compound; method; remark; n-type barrier height [eV]
BP(110)–YGa interface; ML-r2SCAN with HSE06 band edges; this method failed a lab check; 1.34
AlN(000-1)–LaZn interface; ML-r2SCAN with HSE06 band edges; this method failed a lab check; 2.73
c-BN(110)–NbGa3 interface; ML-r2SCAN with HSE06 band edges; this method failed a lab check; 2.82
GaN(000-1)–Ni2Si interface; ML-r2SCAN with HSE06 band edges; this method failed a lab check; 0.82